Estimates from a network trained on simulations for materials that may not exist (not calculations):

## largely disordered PbHf on amorphous Al2O3 with 7 O/nm² between them
ML-r²SCAN results
remark: a learned potential made the glass; this method failed a lab check
effective work function: 4.21 eV

## 1L BiOBr on a ZrTe₂ electrode
ML-r²SCAN+rVV10 results
unrelaxed W_sep: 0.21 J m-2

## amorphous In-Hf-O (cation ratio In:Hf = 92:8)
ML-r²SCAN+rVV10 results
remark: a learned potential made the glass
elastic modulus: 112 GPa

## (101̄1)-oriented Sr₃(BO₃)₂ surface [No. 167], from the bulk band edges
ML-r²SCAN results
ionization potential: 4.53 eV